Rough figures, taken from calculations and perturbed at random

α-Al2O3, complex of C at the O position and F at the O position by approximate HSE06 (remark: C_O–F_O(+7) has rearranged away from the named sites; C_O–F_O(+7) may not be converged; C_O(+6) may not be converged) -> binding energy of the complex for Fermi level at the valence band maximum (isolated defects minus complex) -1.92 eV
h-BN (P63/mmc), N antisite on the B site by approximate HSE06 (remark: N_B(+2) may not be converged) -> (2+/+) level relative to the valence band maximum 0.33 eV
zinc-blende GaAs (F-43m), Si on As's site next to a vacancy of As by approximate HSE06 (remark: v_As can rearrange into a lower defect) -> binding energy of the complex for Fermi level in the middle of the gap (isolated defects minus complex) 0.19 eV
monoclinic ZrO2 (P21/c), complex of F at the O position and interstitial F by approximate HSE06 (remark: F_O–F_i can rearrange into a lower defect; F_i can rearrange into a lower defect) -> binding energy of the complex for F_O× + F_i′ → (F_O-F_i)′ (isolated defects minus complex) 0.75 eV